Estimates, from a fitted model

For each compound: ML-estimated bulk modulus B [GPa]; ML-estimated thermal conductivity κ [W m⁻¹ K⁻¹]; ML-estimated energy of formation [eV/atom]; ML-estimated θ_D [K]; ML-estimated point of fusion [K]
Zr2.86N3.61O0.39 is 219, 5.4, -1.96, 571, 2593
ClPd is 35.2, 5.7, -0.47, 171, 723
GaOTi$_2$ is 165, 16, -1.65, 469, 1826
La$_{0.9}$Y$_{0.1}$GaO$_3$ is 171, 4.0, -3.10, 495, 1920
NdNi4.1Al0.9 is 133, 23, -0.48, 370, 1523
O$_3$OsTl is 76, 3.3, -1.06, 234, 1281
bismuth selenochloride is 30.0, 1.0, -0.67, 149, 804
NNb$_2$O is 262, 29, -1.65, 470, 2214
chromium(II) oxide [I4$_1$/amd, no. 141] is 151, 16, -1.95, 518, 2287
MnPtO3 is 189, 9, -1.28, 392, 1601
HoNi4Te is 126, 10, -0.49, 284, 1600
Cd$_{0.9}$Fe$_{0.1}$S is 61, 3.1, -0.73, 221, 1380
Cl$_2$O$_6$Zn is 20.9, 1.6, -0.42, 272, 466
Ni$_{0.7}$Sr$_{0.3}$O is 102, 5.5, -1.74, 404, 1822
Sc$_{0.5}$Zr$_{0.21}$F$_{3.79}$ is 18.2, 1.7, -2.93, 288, 501
Ga$_4$GeTe$_4$ is 35.2, 1.7, -0.47, 213, 1000
Be$_{22}$P [Fd$\bar{3}$m, no. 227] is 124, 62, -0.07, 1179, 1787
EuNi$_3$S$_4$ is 85, 2.8, -0.95, 316, 1414
BrKO$_7$Ti$_2$ is 48.6, 1.4, -2.09, 362, 1090
Rb2Ce(VO4)2 is 44.6, 1.7, -2.78, 292, 1327
Bi$_{12}$EuRu$_4$ [Im$\bar{3}$, no. 204] is 73, 1.3, -0.13, 159, 982
Co$_{2.54}$Ni$_{0.46}$V$_2$O$_8$ is 124, 3.0, -1.92, 487, 1446
CeIrSi$_5$ is 127, 6.7, -0.62, 389, 1700
BeCr$_2$Se$_4$ is 77, 3.6, -0.79, 306, 1516
Sb5S8 is 26.8, 1.3, -0.29, 214, 824
NiO$_4$Sr$_3$ is 103, 3.1, -2.57, 393, 2097
MnNb$_2$ is 199, 21, -0.06, 368, 1955
BrCl$_6$CsFe$_3$ is 20.2, 0.8, -1.35, 179, 847
CrO$_{10}$Sn$_2$Sr$_2$V is 109, 1.6, -2.53, 427, 1702
Na$_{0.98}$Fe$_{0.02}$N$_3$ is 18.6, 3.2, 0.09, 319, 581
Sr$_3$V$_{0.06}$P$_{1.94}$O$_8$ is 84, 2.3, -3.23, 445, 1886
Zr$_2$Ni$_{0.24}$Fe$_{0.76}$ is 104, 8, -0.23, 249, 1345